compound & space group & method & remark & top optical phonon [cm⁻¹] \\
\hline
LuV$_{3}$O$_{9}$ (lutetium vanadium oxide) & #9 & ML-r²SCAN & without LO-TO splitting & 1035 \\